Approximate values: calculated results with some random noise added.

This section concerns a Hf vacancy (V_Hf) in zircon-type HfSiO4 (remark: the host may rearrange around v_Hf(+1)), whose transition level above valence band (+1/0) in approximate hybrid DFT (HSE06) is about 0.7 eV.
For the B–Mg complex (B_C–Mg_C) in diamond (C), the transition level above valence band (0/-1) expected from approximate DFT (r2SCAN) is about 1.95 eV.
Within the approximate hybrid DFT (HSE06) approximation, the transition level above valence band (+1/0) for the vacancy–F complex (V_Si–F_i) in Si takes the value about 0.08 eV.
Turning to the vacancy–vacancy complex (V_O–V_O) in orthorhombic Si2N2O (Cmc21), the approximate DFT (r2SCAN) transition level above valence band (-1/-2) amounts to about 5.42 eV.
